Predictions of a model fitted to DFT for known or invented materials (not first-principles results)

ML-r2SCAN+rVV10 run on Fr3Sb2Cl9 (P-3m1) finished: mean sound speed = 1.6 km/s